Surrogate-model predictions

## β-N4Si3, complex formed by a Ge substitutional on Si and an Y substitutional on Si (Ge(Si)–Y(Si))
ML-predicted HSE results
remark: shallow levels aren't counted
(−1/−3) defect level above the top of the valence band: 5.01 eV

## HfO2 (Pca21), Fe migration by the interstitial mechanism, polar orthorhombic, charge +3
ML-HSE results
migration barrier: 2.95 eV

## zinc-blende AsGa (F-43m), complex formed by a H interstitial defect and a Li interstitial defect (H(i)–Li(i))
estimated HSE results
remark: shallow levels aren't counted
(+2/0) defect level above the top of the valence band: 0.39 eV

## alpha-Al2O3, complex formed by a C substitutional on Al and a K substitutional on Al (C(Al)–K(Al))
ML-predicted HSE results
remark: shallow levels aren't counted
(+1/0) defect level above the top of the valence band: 1.47 eV

## wurtzite AlN, migration of the Sb(Al)–Va(Al) pair, charge state -3
estimated HSE results
migration barrier: 2.79 eV

## 2H-MoS2, complex formed by a H interstitial defect and a Ni interstitial defect (H(i)–Ni(i))
ML-HSE results
complex binding energy (H(i)^-1 + Ni(i)^0 → (H(i)–Ni(i))^-1, positive means attraction): 0.58 eV

## cubic CaF2, complex formed by a Mo substitutional on Ca and a Zr substitutional on Ca (Mo(Ca)–Zr(Ca))
surrogate HSE results
remark: shallow levels aren't counted
(−2/−3) defect level above the top of the valence band: 9.39 eV

## ZB InP, complex formed by a B substitutional on In and a F interstitial defect (B(In)–F(i))
estimated HSE results
remark: shallow levels aren't counted
acceptor ionization energy (0/−1): 0.55 eV

## O4SiZr (I41/amd), complex formed by a Be substitutional on Si and a Cu interstitial defect (Be(Si)–Cu(i))
surrogate HSE results
complex binding energy (Be(Si)^-2 + Cu(i)^+2 → (Be(Si)–Cu(i))^0, positive means attraction): 2.82 eV

## monoclinic O2Zr (P21/c), complex formed by an In substitutional on Zr and a C interstitial defect (In(Zr)–C(i))
ML-predicted HSE results
remark: shallow levels aren't counted
(+3/0) defect level above the top of the valence band: 3.04 eV

## diamond-cubic Ge, complex formed by a N interstitial defect and an O interstitial defect (N(i)–O(i))
estimated HSE results
complex binding energy (neutral defects, positive means attraction): 1.01 eV

## c-In2O3, complex formed by a Na substitutional on In and a Si substitutional on In (Na(In)–Si(In))
surrogate HSE results
complex binding energy (Na(In)^0 + Si(In)^+1 → (Na(In)–Si(In))^+1, positive means attraction): 1.1 eV

## BeO (P63mc), In migration by the interstitial mechanism, wurtzite, charge +3
ML-estimated r²SCAN results
migration barrier: 1.81 eV

## wurtzite GaN (P63mc), Ca on Ga's site next to Cu on Ga's site
surrogate HSE results
remark: shallow levels aren't counted
(−2/−3) defect level above the top of the valence band: 2.38 eV

## 3C-CSi, migration of the In(Si)–Va(Si) pair, charge state 0
ML-HSE results
migration barrier: 5.82 eV

## beta-Ga2O3 (C2/m), Ge on Ga's site next to Zn on Ga's site
ML-predicted HSE results
complex binding energy (Ge(Ga)^+1 + Zn(Ga)^-1 → (Ge(Ga)–Zn(Ga))^0, positive means attraction): 0.52 eV

## diamond cubic Si, complex formed by substitutional Se and a Cu interstitial defect (Se(Si)–Cu(i))
estimated HSE results
complex binding energy (Fermi energy at the conduction band edge, positive means attraction): 0.78 eV

## zircon-type HfO4Si, migration of the As(O)–Va(O) pair, charge state +1
ML-predicted HSE results
migration barrier: 2.99 eV

## Si2N2O (Cmc21), As on O's site next to Te on O's site
ML-predicted HSE results
complex binding energy (As(O)^+1 + Te(O)^+2 → (As(O)–Te(O))^+3, positive means attraction): 0.33 eV

## SnO (P4/nmm), Si migration by the interstitial mechanism, tetragonal, charge +2
ML-r²SCAN results
migration barrier: 1.04 eV

## tetragonal O3SrTi, Al hopping between interstitial positions, charge state +3
ML-estimated r²SCAN results
migration barrier: 0.82 eV

## C (Fd-3m), complex formed by substitutional Be and a Li interstitial defect (Be(C)–Li(i))
ML-estimated HSE results
complex binding energy (neutral defects, positive means attraction): 6.39 eV

## zinc-blende AlAs (F-43m), complex formed by a Ca substitutional on Al and an O substitutional on As (Ca(Al)–O(As))
ML-estimated HSE results
remark: shallow levels aren't counted
(−1/−2) defect level above the top of the valence band: 1.85 eV

## cubic O3Y2, complex formed by a C substitutional on O and an O self-interstitial (C(O)–O(i))
ML-HSE results
complex binding energy (C(O)^+4 + O(i)^-2 → (C(O)–O(i))^+2, positive means attraction): 4.87 eV

## fcc Rh, migration of the In(Rh)–Va(Rh) pair
ML-r²SCAN results
migration barrier: 2.04 eV

## BN (F-43m), Si on B's site next to Y on B's site
estimated HSE results
complex binding energy (Fermi energy at the conduction band edge, positive means attraction): 0.97 eV

## GaInO4Zn (P2/m), complex formed by a Fe substitutional on Ga and a vacant O site (Fe(Ga)–Va(O)), an ordered alloy
ML-HSE results
complex binding energy (Fe(Ga)^-1 + Va(O)^0 → (Fe(Ga)–Va(O))^-1, positive means attraction): 0.47 eV

## ordered Hf0.5Zr0.5O2 (Pc), complex formed by an Ag substitutional on Zr and a Mg substitutional on Zr (Ag(Zr)–Mg(Zr)), an ordered alloy
estimated HSE results
remark: shallow levels aren't counted
(+1/0) defect level above the top of the valence band: 0.58 eV

## rutile GeO2 (P42/mnm), complex formed by a Ga substitutional on Ge and a Ga substitutional on Ge (Ga(Ge)–Ga(Ge))
surrogate HSE results
remark: shallow levels aren't counted
acceptor ionization energy (0/−1): 0.66 eV